Estimated by a model fitted to DFT

At the ML-predicted r2SCAN+rVV10 level, Fm-3m TaC(100) on P42/nmc HfO2(001) (remark: this method failed a lab check: work of separation) shows an interface separation energy of 1.8 J m⁻². According to ML-predicted r2SCAN+rVV10, a SnSe(100) [Pnma]/rhombohedral RbTbS2(10-14) junction has an interface separation energy of 0.5 J m⁻². At the ML-predicted r2SCAN+rVV10 level, a CsCl-type YbIn(111)/cubic TiIr3(111) junction shows an interface separation energy of 3.4 J m⁻². According to ML-predicted r2SCAN+rVV10, C2/m Hf2Te(100) on Pm-3m FeRh(110) has an interface separation energy of 2.5 J m⁻².